tetragonal Co<sub>12</sub>GeTi<sub>3</sub> [No. 123]
functional: ML-r2SCAN
resistivity times mean free path along best axis: 12 ×10⁻¹⁶ Ω m²

CaPt2Zn [R-3m]
functional: ML-r2SCAN
resistivity times mean free path along best axis: 16 ×10⁻¹⁶ Ω m²

orthorhombic Au<sub>3</sub>GaZr<sub>2</sub> [No. 44]
functional: ML-r2SCAN
resistivity times mean free path along best axis: 8 ×10⁻¹⁶ Ω m²

tetragonal CrI<sub>4</sub>Rb<sub>2</sub> [No. 139]
functional: ML-r2SCAN+U+rVV10
resistivity times mean free path along best axis: 83 ×10⁻¹⁶ Ω m²